# Surrogate-model predictions for materials that may not exist (not calculations)

Task: estimate the ML-r2SCAN+rVV10 result for AuOsZn2TiZrSe2 (F-43m).
Answer: formation enthalpy -0.47 eV atom⁻¹